Estimates from a network trained on simulations for known or invented materials (not calculations):

When a-Si<sub>17.6</sub>Ti<sub>9.7</sub>La<sub>7.3</sub>O<sub>65.5</sub> is calculated with ML-DFT (r2SCAN) (remark: a learned potential made the glass), the static k value is 11.9.
When amorphous N52Ge48 oxide is calculated with ML-DFT (r2SCAN) (remark: a learned potential made the glass), the static k value is 6.64.
When amorphous Al87W13 oxide is calculated with ML-DFT (r2SCAN) (remark: a learned potential made the glass), the static k value is 9.0.
We ran ML-DFT (r2SCAN) on amorphous Ag39Se28Sn26Te7 (remark: a learned potential made the glass) and found that its static k value is 26.9.
We ran ML-DFT (r2SCAN) on a-Hf<sub>25.5</sub>Al<sub>9.4</sub>O<sub>65.1</sub> (remark: a learned potential made the glass) and found that its static k value is 16.6.
We ran ML-DFT (r2SCAN) on a-W<sub>11.5</sub>Si<sub>9.1</sub>Ti<sub>8.8</sub>O<sub>70.5</sub> (remark: a learned potential made the glass) and found that its static k value is 9.6.
We ran ML-DFT (r2SCAN) on a-Zr<sub>12</sub>La<sub>11.7</sub>Y<sub>10.2</sub>Al<sub>3.8</sub>O<sub>62.4</sub> (remark: a learned potential made the glass) and found that its static k value is 21.8.
When a-Sn<sub>13.4</sub>Zr<sub>9.6</sub>P<sub>8.9</sub>O<sub>68.2</sub> is calculated with ML-DFT (r2SCAN) (remark: a learned potential made the glass), the static k value is 12.4.
When a-Ta<sub>18.2</sub>Al<sub>9.2</sub>Ti<sub>2.2</sub>Si<sub>2.2</sub>O<sub>68.2</sub> is calculated with ML-DFT (r2SCAN) (remark: a learned potential made the glass), the static k value is 13.4.
We ran ML-DFT (r2SCAN) on amorphous In59Sn17Ga16Si8 oxide (remark: a learned potential made the glass) and found that its static k value is 14.3.
When amorphous Ta30Si26Y25La19 oxide is calculated with ML-DFT (r2SCAN) (remark: a learned potential made the glass), the static k value is 15.5.
When amorphous indium-germanium-tellurium (9 at.% In, 35 at.% Ge and 56 at.% Te) is calculated with ML-DFT (r2SCAN) (remark: a learned potential made the glass), the static k value is 28.6.
We ran ML-DFT (r2SCAN) on a-Ga<sub>35.8</sub>Hf<sub>3.5</sub>O<sub>60.7</sub> (remark: a learned potential made the glass) and found that its static k value is 12.0.
We ran ML-DFT (r2SCAN) on a-Ta<sub>17.5</sub>Al<sub>15.5</sub>O<sub>67</sub> (remark: a learned potential made the glass) and found that its static k value is 12.6.
When a-B<sub>28.3</sub>Na<sub>10.9</sub>Si<sub>4.3</sub>O<sub>56.5</sub> is calculated with ML-DFT (r2SCAN) (remark: a learned potential made the glass), the static k value is 4.93.
When amorphous As18P13Se69 is calculated with ML-DFT (r2SCAN) (remark: a learned potential made the glass), the static k value is 10.7.
We ran ML-DFT (r2SCAN) on amorphous zirconium-nitrogen-hydrogen (45 at.% Zr, 28 at.% N and 27 at.% H, mass density 2.561 g cm⁻³) (remark: a learned potential made the glass) and found that its static k value is 18.1.
When amorphous hafnium-germanium-tellurium-selenium (13 at.% Hf, 8 at.% Ge, 29 at.% Te and 50 at.% Se) is calculated with ML-DFT (r2SCAN) (remark: a learned potential made the glass), the static k value is 17.2.
We ran ML-DFT (r2SCAN) on a-Si<sub>26</sub>B<sub>8.7</sub>Al<sub>4.5</sub>Zr<sub>2.1</sub>O<sub>24.7</sub>N<sub>34.1</sub> (remark: a learned potential made the glass) and found that its static k value is 7.19.
We ran ML-DFT (r2SCAN) on amorphous gallium-arsenic-selenium-sulfur (20 at.% Ga, 38 at.% As, 11 at.% Se and 31 at.% S) (remark: a learned potential made the glass) and found that its static k value is 12.6.
When amorphous arsenic-antimony-tellurium-selenium (23 at.% As, 35 at.% Sb, 18 at.% Te and 24 at.% Se) is calculated with ML-DFT (r2SCAN) (remark: a learned potential made the glass), the static k value is 32.0.
When amorphous Ge47Si44Ti9 oxide is calculated with ML-DFT (r2SCAN) (remark: a learned potential made the glass), the static k value is 5.04.
When a-Al<sub>30.8</sub>Si<sub>4.6</sub>Ti<sub>3.1</sub>O<sub>61.5</sub> is calculated with ML-DFT (r2SCAN) (remark: a learned potential made the glass), the static k value is 8.8.
When amorphous aluminum-arsenic-tellurium (28 at.% Al, 3 at.% As and 69 at.% Te) is calculated with ML-DFT (r2SCAN) (remark: a learned potential made the glass), the static k value is 16.0.